Approximate values from a learned model (not calculations).

We ran ML-r2SCAN on Al$_2$Cu$_2$Ga in P4/mbm, tetragonal and found that its real dielectric function ε$_1$(633 nm) is -25.5.